Estimated by a model fitted to DFT

A single N atom replacing Si with As occupying one Ge site as its nearest neighbour in SiGe, ordered as zinc blende (the real alloy is random) was studied in estimated HSE06, where its fixed-charge binding energy for As_Ge(+1) + N_Si(-1) → As_Ge–N_Si(0) equals 1.15 eV.